Estimates, from a fitted model

For each compound: ML-estimated indentation hardness [GPa]; ML-estimated formation energy [eV/atom]; ML-estimated highest optical phonon frequency [cm^-1]; ML-estimated room-temperature thermal conductivity [W/(cm K)]; ML-estimated shear modulus [GPa]
KMgS2: 1.26 -1.41 410 0.0242 14.3
YbFe4N4: 7.8 -0.54 690 0.087 75
ZnBi3: 0.89 -0.03 130 0.083 11.9
HoVS4: 3.11 -1.41 470 0.0229 23.2
PdAsRh: 2.73 -0.51 270 0.155 53
TiCoFe: 9.0 -0.33 330 0.149 72
Ta0.96Nb0.04C0.94: 17.4 -0.74 610 0.52 220
Cs2Ge2O5 [Ccc2, No. 37]: 3.24 -2.03 910 0.0163 17.0
Al8Cr17Fe17Cu8B17Pd33: 6.9 -0.29 520 0.069 69
TlAsPt5: 2.46 -0.19 230 0.163 52
CrFeSi: 8.8 -0.34 430 0.107 119
Mg3Fe2: 3.55 0.03 330 0.121 36.6
CrRhNi: 2.28 -0.07 250 0.293 96
PtCo2: 2.00 -0.10 240 0.80 89
NiHS: 3.38 -0.29 1500 0.108 30.5
Yb3C4: 6.8 -0.37 1100 0.073 49.6
CaPdSn [Pnma, No. 62]: 3.77 -0.82 200 0.218 26.4
MgSr(TiO3)2: 10.3 -3.37 780 0.0395 109
FeRh2.1Pd0.9: 2.02 -0.10 230 0.500 87